Properties predicted by machine learning for known or invented materials (not simulated directly)

Calculations on ScSiSn [Cmcm, no. 63] with ML-r2SCAN meta-GGA yield a L* value of 79.3. With ML-r2SCAN meta-GGA, we obtain for Ca2ZnAl [P4/mmm, no. 123] a L* value of 79.6.